compound; space group; system; method; remark; result
CaPtTe; P2_13; -; ML-DFT (PBEsol); -; B0 71 GPa
body-centered cubic Ni; -; (110) face; ML-r2SCAN meta-GGA; -; energy of hydrogen adsorption with the regularized-restored SCAN (r²SCAN) functional -0.60 eV
RhBa3Ru2O9; Cmcm; (001) face, from the bulk band edges; ML-HSE06 hybrid DFT; -; E_vac − E_VBM 5.19 eV
Au2TeO; Cm; neutral oxygen monovacancy (V_O), O-rich limit; ML-r2SCAN+rVV10; -; defect formation enthalpy ΔHf 1.95 eV
monolayer BiOBr on TaS2; -; -; ML-r2SCAN+rVV10 with HSE06 band edges; this method failed a lab check; Schottky barrier to the conduction band 1.23 eV
BaLaMnFeO6; R3; -; ML-r2SCAN+U; without LO-TO splitting; top zone-centre optical mode 685 cm^-1
ZrIr3(100) on top of Ar(110); -; -; ML-r2SCAN+rVV10; this method failed a lab check; interface separation energy 0.22 J m⁻²
amorphous 25.8Al2O3-46.5ZrO2-27.7WO3 (mol%); -; -; ML-r2SCAN meta-GGA; a learned potential made the glass; dielectric constant κ (static) 13.7
single-layer MoSSe (Se side down) supported on Mo(111); -; -; ML-r2SCAN+rVV10; -; unrelaxed separation energy per unit area 1.58 J m⁻²
Mg(OH)I; Pnma; -; ML-r2SCAN meta-GGA; -; static dielectric constant ε0 7.3
CuSe2(010) on top of LuMg(100); -; -; ML-r2SCAN+rVV10; this method failed a lab check; interface separation energy 4.54 J m⁻²
NiSi(001)/Cu2CdGeTe4(001) stack; -; -; ML-r2SCAN+rVV10 with HSE06 band edges; this method failed a lab check; Schottky barrier to the conduction band 0.07 eV
C2HO2Cl3; P2_1/c; oxygen monovacancy (V_O); ML-r2SCAN with HSE06 band edges; further charges may be stable; E(+1/0) - E_VBM 0.98 eV
single-layer α-In2Se3 (octahedral In down) supported on Mo(111); -; -; ML-r2SCAN+rVV10 with HSE06 band edges; this method failed a lab check; Schottky barrier to the conduction band -0.11 eV
NbMo3N2; P4mm; (102) face; ML-r2SCAN meta-GGA; -; surface energy 2.61 J m⁻²
InSe2; C2/m; (100) face, from the bulk band edges; ML-HSE06 hybrid DFT; -; E_vac − E_VBM 5.99 eV